Estimates for ideal, clean interfaces

{"compound": "LaRh2 (110) (Fd-3m)/ThNi2 (10-11) (P6/mmm)", "method": "ML-estimated r²SCAN+rVV10", "ideal work of separation (W_sep) [J m-2]": 3.4}
{"compound": "MgCN2 (01-12) (R-3m)/ZrO2 (001) (P42/nmc)", "method": "ML-estimated r²SCAN+rVV10", "ideal work of separation (W_sep) [J m-2]": 0.95}
{"compound": "NbIr3 (100) (Pm-3m)/Pd3S (001) (Cmcm)", "method": "ML-estimated r²SCAN+rVV10", "ideal work of separation (W_sep) [J m-2]": 3.91}
{"compound": "AlB2 (10-11) (P6/mmm)/Ru (10-10) (P63/mmc)", "method": "ML-estimated r²SCAN+rVV10", "ideal work of separation (W_sep) [J m-2]": 4.18}
{"compound": "YH2 (111) (Fm-3m)/SrPd2 (111) (Fd-3m)", "method": "ML-estimated r²SCAN+rVV10", "ideal work of separation (W_sep) [J m-2]": 1.5}
{"compound": "CdZnTe2 (001) (P-4m2) [zincblende (100)]/Ca4Al6O13 (100) (I-43m)", "method": "ML-estimated r²SCAN+rVV10", "ideal work of separation (W_sep) [J m-2]": 0.78}
{"compound": "Ti (10-10) (P63/mmc)/RuO2 (100) (P42/mnm)", "method": "ML-estimated r²SCAN+rVV10", "ideal work of separation (W_sep) [J m-2]": 7.91}
{"compound": "BaSe3 (001) (P-421m)/BaGeF6 (01-12) (R-3m)", "method": "ML-estimated r²SCAN+rVV10", "ideal work of separation (W_sep) [J m-2]": 0.56}
{"compound": "interface between W (110) and NbB (111)", "method": "ML-estimated r²SCAN+rVV10", "remark": "this method has passed no lab check, and failed one on pairs that react", "separation work [J m-2]": 5.25}
{"compound": "P4/mmm TiAl(101) on P63/mmc Ho(10-10)", "method": "ML-estimated r²SCAN+rVV10", "ideal work of separation (W_sep) [J m-2]": 2.82}
{"compound": "Pm-3m SmRh(111) on Fm-3m NaBr(100)", "method": "ML-estimated r²SCAN+rVV10", "remark": "this method failed a lab check: work of separation", "ideal work of separation (W_sep) [J m-2]": 0.64}
{"compound": "I41/a BaMoO4(001) on P4/nmm SnO(001)", "method": "ML-estimated r²SCAN+rVV10", "ideal work of separation (W_sep) [J m-2]": 0.4}